Machine-learning estimates (not first-principles results):

Ti3Rh5 on InAlAs2(110) by ML-r2SCAN with HSE06 band edges (remark: this method failed a lab check) -> electron barrier 0.5 eV
Be3CuGaO5 (P3m1, #156) by ML-r²SCAN (remark: without LO-TO splitting) -> highest zone-center phonon 939 cm⁻¹